Surrogate-model predictions

- Pm-3m ScPd3(100) on Fd-3m LaMg2(100): surrogate r2SCAN+rVV10 work of separation per unit area 3.1 J/m2
- Ti(0001) [P6₃/mmc]/Ti₄O₅(101) [I4/m]: surrogate r2SCAN+rVV10 work of separation per unit area 4 J/m2
- NiSb(0001) [P6₃/mmc]/PdSb₂(100) [Pa3̄]: surrogate r2SCAN+rVV10 work of separation per unit area 2.2 J/m2
- Ru(101̄0) [P6₃/mmc]/NbIr₃(100) [Pm3̄m]: surrogate r2SCAN+rVV10 work of separation per unit area 6.2 J/m2
- Gd₂BiO₂(001) [I4/mmm]/Ca₄Bi₂O(001) [I4/mmm]: surrogate r2SCAN+rVV10 (remark: this method failed a lab check: work of separation) work of separation per unit area 0.9 J/m2
- Ni(100) [Fm3̄m]/ZrS₃(001) [P2₁/m]: surrogate r2SCAN+rVV10 (remark: this method failed a lab check: work of separation) work of separation per unit area 2.1 J/m2
- YMg(110) [Pm3̄m]/OsSi(110) [P2₁3]: surrogate r2SCAN+rVV10 (remark: this method failed a lab check: work of separation) work of separation per unit area 3.4 J/m2
- Mg(0001) [P6₃/mmc]/YNi₂(100) [Fd3̄m]: surrogate r2SCAN+rVV10 work of separation per unit area 2.2 J/m2